Formula & Functional & Remark & Schottky barrier height for electrons [eV] \\
\hline
RhSi on GaN(000-1) & ML-r2SCAN with HSE06 band edges & this method failed a lab check & 0.52 \\
ErSb/AlGaN$_2$(0001) Schottky contact & ML-r2SCAN with HSE06 band edges & this method failed a lab check; 4f levels left out & 1.38 \\
LuSi/AlGaN$_2$(000$\bar{1}$) Schottky contact & ML-r2SCAN with HSE06 band edges & this method failed a lab check & 1.75 \\
VPt2 on GaN(10-10) & ML-r2SCAN with HSE06 band edges & this method failed a lab check & 0.89 \\
HfOs on AlN(0001) & ML-r2SCAN with HSE06 band edges & this method failed a lab check & 2.43 \\
PtAl2 on Si(001) & ML-r2SCAN with HSE06 band edges & this method failed a lab check & 0.69 \\
ZrPt$_3$/ZnO(000$\bar{1}$) Schottky contact & ML-r2SCAN with HSE06 band edges & this method failed a lab check & 0.50 \\
LaIr$_5$/InGaAs$_2$(001) Schottky contact & ML-r2SCAN with HSE06 band edges & this method failed a lab check & -0.22 \\
MgLa/AlN(000$\bar{1}$) Schottky contact & ML-r2SCAN with HSE06 band edges & this method failed a lab check & 2.02 \\
Ti$_3$Cu$_4$/GaN(10$\bar{1}$0) Schottky contact & ML-r2SCAN with HSE06 band edges & this method failed a lab check & 0.59 \\
FeCo$_2$Si/CdTe(001) Schottky contact & ML-r2SCAN with HSE06 band edges & this method failed a lab check & 0.45 \\
NiZn on F-terminated diamond(001) & ML-r2SCAN with HSE06 band edges & this method failed a lab check & 1.22 \\
NiP/SiGe(001) Schottky contact & ML-r2SCAN with HSE06 band edges & this method failed a lab check & 0.72 \\
V/H-terminated diamond(001) Schottky contact & ML-r2SCAN with HSE06 band edges & this method failed a lab check & 4.72 \\
Ti$_2$AlN/ZnO(000$\bar{1}$) Schottky contact & ML-r2SCAN with HSE06 band edges & this method failed a lab check & -0.23 \\
Hf$_2$Ni/AlGaN$_2$(10$\bar{1}$0) Schottky contact & ML-r2SCAN with HSE06 band edges & this method failed a lab check & 1.39 \\
Ti$_3$Pd$_5$/ZnO(000$\bar{1}$) Schottky contact & ML-r2SCAN with HSE06 band edges & this method failed a lab check & 0.22 \\
Sc$_2$Pt/AlN(0001) Schottky contact & ML-r2SCAN with HSE06 band edges & this method failed a lab check & 2.78 \\
InBi/GaAs(001) Schottky contact & ML-r2SCAN with HSE06 band edges & this method failed a lab check & 0.82 \\
TiP/BeTe(001) Schottky contact & ML-r2SCAN with HSE06 band edges & this method failed a lab check & 1.79 \\
Ti$_2$AlC/Si(111) Schottky contact & ML-r2SCAN with HSE06 band edges & this method failed a lab check & 0.32 \\
Ni$_2$In/CdTe(110) Schottky contact & ML-r2SCAN with HSE06 band edges & this method failed a lab check & 0.19 \\
NiBi$_2$/3C-SiC(001) Schottky contact & ML-r2SCAN with HSE06 band edges & this method failed a lab check & 0.66 \\
PtTe$_2$/GaN(0001) Schottky contact & ML-r2SCAN with HSE06 band edges & this method failed a lab check & 0.31 \\